Ba6O17Sc2Sn4 datasheet
ML-estimated volume per atom (typ.): 14.30 Å³